Within ML-r2SCAN, crystalline VWN2 on top of a-HfSiO4 (remark: a learned potential made the glass) is found to have an unrelaxed work of separation of 1.3 J/m2.
Ba3Co on amorphous HfO2 was studied in ML-r2SCAN (remark: a learned potential made the glass), where its unrelaxed work of separation equals 2.4 J/m2.
Within ML-r2SCAN, Be3Ti on top of a-ZrO2, interfacial oxygen 4.5 nm⁻² (remark: a learned potential made the glass) is found to have an unrelaxed work of separation of 3.7 J/m2.
crystalline Mo3Ir on top of a-ZrO2 was studied in ML-r2SCAN (remark: a learned potential made the glass), where its unrelaxed work of separation equals 3.0 J/m2.
largely disordered PbW on amorphous Al2O3 was studied in ML-r2SCAN (remark: a learned potential made the glass), where its unrelaxed work of separation equals 0.5 J/m2.
Within ML-r2SCAN, largely disordered NiSr on amorphous Al2O3 with 2 O/nm² between them (remark: a learned potential made the glass) is found to have an unrelaxed work of separation of 2.8 J/m2.
TiTa on top of a-HfO2 was studied in ML-r2SCAN (remark: a learned potential made the glass), where its unrelaxed work of separation equals 3.8 J/m2.
crystalline PdNi on amorphous HfO2 was studied in ML-r2SCAN (remark: a learned potential made the glass), where its unrelaxed work of separation equals 1.3 J/m2.
largely disordered MoTl on top of a-ZrO2, interfacial oxygen 2 nm⁻² was studied in ML-r2SCAN (remark: a learned potential made the glass), where its unrelaxed work of separation equals 1.7 J/m2.
Re3Lu on amorphous ZrO2 with 2 O/nm² between them was studied in ML-r2SCAN (remark: a learned potential made the glass), where its unrelaxed work of separation equals 4.0 J/m2.
Al3Cd on top of a-SiO2 was studied in ML-r2SCAN (remark: a learned potential made the glass), where its unrelaxed work of separation equals 0.6 J/m2.
Co3Os on top of a-HfO2 was studied in ML-r2SCAN (remark: a learned potential made the glass), where its unrelaxed work of separation equals 2.2 J/m2.
Ir3Zn on amorphous Al2O3 was studied in ML-r2SCAN (remark: a learned potential made the glass), where its unrelaxed work of separation equals 1.4 J/m2.
W3Nb on top of a-ZrO2 was studied in ML-r2SCAN (remark: a learned potential made the glass), where its unrelaxed work of separation equals 3.3 J/m2.
AuBe on top of a-ZrO2, interfacial oxygen 2 nm⁻² was studied in ML-r2SCAN (remark: a learned potential made the glass), where its unrelaxed work of separation equals 3.6 J/m2.
crystalline MoCa on top of a-ZrO2 was studied in ML-r2SCAN (remark: a learned potential made the glass), where its unrelaxed work of separation equals 3.6 J/m2.